These calculated values have been blurred a little, so none is exact.

Based on approximate HSE06 + SOC, the segregation energy from the bulk for substitutional B at the Ge site with 4 Ti and 3 Si neighbours (site 4) in the amorphous layer of the a-Ti0.33(Si,Ge)0.67/Si0.5Ge0.5 contact (sample 2) is estimated at -0.56 eV.
Applied to the Si/amorphous Ti0.50Si0.50 interface (sample 11) with Sb in place of Si at site 4 of layer 2 (neighboring atoms: 3 Ti and 2 Si), approximate HSE06 (Ansatz, unrelaxed, k points: 2, spin orbit: False) gives the segregation energy from the bulk as -2.0 eV.
If approximate r2SCAN (VASP, unrelaxed, k points: 3) is used for Al substituting for Si in plane 5 (site 3, 4 Si neighbors) at the a-Ti0.50Si0.50/Si interface, wide sample 3, the resulting segregation energy from the bulk is about -0.75 eV.
The value we adopt for the approximate HSE06 (VASP, unrelaxed) segregation energy from the bulk of the Si/amorphous Ti0.50Si0.50 interface (sample 23) with Al in place of Si at site 1 of layer 1 (neighboring atoms: 1 Ti and 4 Si) is about -1.18 eV.
Applied to Sn for Si in the film (site 8, with 8 Ti and 1 Si as neighbours) at a contact of amorphous Ti0.62Si0.38 on Si, sample 2, approximate HSE06 + SOC gives the segregation energy from the bulk as 0.70 eV.
Q: What is the approximate r2SCAN (VASP, relaxed) segregation energy from the bulk for B_Si at the a-Zr0.50Si0.50/Si contact (plane 3, site 4, 4 Si neighbours, sample 1)? A: about -0.13 eV.
The segregation energy from the bulk obtained with approximate HSE06 + SOC for Sn_Si at the a-Mo0.33Si0.67/Si contact (plane 3, site 3, 4 Si neighbours, sample 2) is -0.4 eV.
With approximate HSE06 + SOC, the segregation energy from the bulk for P in a void of the film (site 3, with 1 Ti and 4 Si as neighbours) at a contact of amorphous Ti0.50Si0.50 on Si, sample 6 is about 0.15 eV.
Note on B in a void of the film (site 1, with 2 Pt as neighbours) at a contact of amorphous Pt0.50Si0.50 on Si, sample 3: segregation energy from the bulk with approximate HSE06 + SOC is about 0.36 eV.
According to approximate r2SCAN (VASP, relaxed, spin orbit: False), the segregation energy from the bulk for Sb for Ge in the film (site 4, with 1 Ti, 3 Ge and 1 Si as neighbours) at a contact of amorphous Ti0.50(Si,Ge)0.50 on Si0.5Ge0.5, wide sample 8 equals about -1.60 eV.
As for the boron dopant replacing silicon at film site 10, next to 6 Ti and 1 Si atoms, in sample 17 of an amorphous Ti0.50Si0.50 contact to silicon, the segregation energy from the bulk with approximate r2SCAN (Ansatz, on VASP's structure) comes out at -0.6 eV.
As for S in a void on the film side of the a-Ti0.62(Si,Ge)0.38/Si0.5Ge0.5 interface (sample 3, site 3, coordinated by 4 Ti, 2 Ge and 1 Si), the segregation energy from the bulk with approximate HSE06 + SOC comes out at about -2.0 eV.
